Machine-learning estimates, not calculations

We ran ML-estimated r2SCAN+rVV10 on gallium antimonide (110) [F4̄3m]/zirconium silicate (100) [I4₁/amd] and found that its interfacial work of separation is 0.67 J/m². When niobium nitride (101̄2) [P6̄m2]/lanthanum monotelluride (100) [Fm3̄m] is calculated with ML-estimated r2SCAN+rVV10, the interfacial work of separation is 2.42 J/m². We ran ML-estimated r2SCAN+rVV10 on zirconium disilicide (001) [Cmcm]/CuAu(101) [P4/mmm] and found that its interfacial work of separation is 2.66 J/m². We ran ML-estimated r2SCAN+rVV10 on P4/mmm FeNi(001) on P2/c InNbO4(110) (remark: this method failed a lab check: work of separation) and found that its interfacial work of separation is 2.04 J/m².